Estimated by a model fitted to DFT

Formula & Symmetry & Case & Method & Remark & Result \\
\hline
gallium arsenide GaAs & - & defect pair of a magnesium-on-gallium substitution and a tantalum-on-gallium substitution (Mg_Ga–Ta_Ga) & ML-predicted DFT-HSE06 & shallow levels aren't counted & transition level above valence band (0/-1) 1.22 eV \\
HfSiO₄ & #141 & defect pair of a nitrogen-on-oxygen substitution and a carbon interstitial defect (N_O–Cᵢ) & surrogate DFT-HSE06 & shallow levels aren't counted & transition level above valence band (-1/-3) 5.5 eV \\